Regarding Tm2Co3Si5, its ML-estimated electrical resistivity is 97 μΩ cm.

Regarding cubic Au0.95Ag0.05 (No. 225), its ML-estimated electrical resistivity is 3.02 μΩ cm.